Estimates for ideal, clean interfaces

ML-r²SCAN+rVV10 gives the rhombohedral GeTe(112̄0)/Cu₂CdGeTe₄(110) interface a separation work of 0.67 J m-2.

ML-r²SCAN+rVV10 predicts that the KLuS₂(0001)/Cu₂HgSiSe₄(010) interface has a separation work of 0.38 J m-2.

ML-r²SCAN+rVV10 predicts that the CoSn₂(101)/ThRh₃(100) interface has a separation work of 3.57 J m-2.

ML-r²SCAN+rVV10 predicts that the ScB₂(101̄1)/Si₂N₂O(010) interface (remark: this method failed a lab check: work of separation) has a separation work of 2.7 J m-2.

ML-r²SCAN+rVV10 predicts that the V₃B₂(100)/GeSe(100) interface (remark: this method failed a lab check: work of separation) has a separation work of 3.33 J m-2.

ML-r²SCAN+rVV10 gives the Fe(110)/Li(100) interface a separation work of 2.45 J m-2.

ML-r²SCAN+rVV10 predicts that Fm-3m Pt(111) on P42/mnm TaO2(101) has a separation work of 3.7 J m-2.

ML-r²SCAN+rVV10 predicts that Fdd2 Y3Ge5(010) on Pm-3m Ti3InN(100) has a separation work of 2.16 J m-2.

ML-r²SCAN+rVV10 predicts that the Pt(111)/orthorhombic BiVO₄(010) interface (remark: this method failed a lab check: work of separation) has a separation work of 0.95 J m-2.

ML-r²SCAN+rVV10 gives the LiPd(101̄0)/Cs₂S(001) interface (remark: this method failed a lab check: work of separation) a separation work of 1.01 J m-2.

ML-r²SCAN+rVV10 predicts that the BaO₂(001)/YOF(0001) interface has a separation work of 0.39 J m-2.

ML-r²SCAN+rVV10 predicts that the LaRu₂(100)/RhSi(100) interface has a separation work of 3.25 J m-2.

ML-r²SCAN+rVV10 gives the Co-terminated CoSi(111)–Sr(001) interface (remark: this method has passed no lab check, and failed one on pairs that react) an ideal work of separation (W_sep) of 1.95 J m-2.

ML-r²SCAN+rVV10 predicts that the cubic CuI(110)/Na₂Se(111) interface has a separation work of 0.2 J m-2.

ML-r²SCAN+rVV10 predicts that Pm-3m VIr3(100) on Ibam SiS2(010) (remark: this method failed a lab check: work of separation) has a separation work of 2.77 J m-2.

ML-r²SCAN+rVV10 predicts that the TaNi₃(010)/Pd₂Si(101̄0) interface has a separation work of 4.15 J m-2.

ML-r²SCAN+rVV10 gives the Nb(110)/Zr₃Te(110) interface a separation work of 3.79 J m-2.

ML-r²SCAN+rVV10 predicts that the MgAl₂C₂(101̄1)/CuAlS₂(101) interface has a separation work of 0.97 J m-2.

ML-r²SCAN+rVV10 predicts that Pnma PdSi(011) on Fm-3m TbTe(100) has a separation work of 1.45 J m-2.

ML-r²SCAN+rVV10 predicts that the SrHCl(001)/FeP₂(101) interface has a separation work of 0.39 J m-2.

ML-r²SCAN+rVV10 gives Pmmn CuTe(001) on Pmmn Ag3Sn(100) a separation work of 0.56 J m-2.

ML-r²SCAN+rVV10 gives Pm-3m ScAl3(100) on P-3m1 CaZn2As2(10-11) (remark: this method failed a lab check: work of separation) a separation work of 1.23 J m-2.

ML-r²SCAN+rVV10 predicts that Pm-3m Sr3SnO(110) on Ima2 Ca2Al2O5(010) (remark: this method failed a lab check: work of separation) has a separation work of 1.1 J m-2.

ML-r²SCAN+rVV10 gives the ScNi₂(100)/Pt₂Ge(101̄1) interface a separation work of 4.32 J m-2.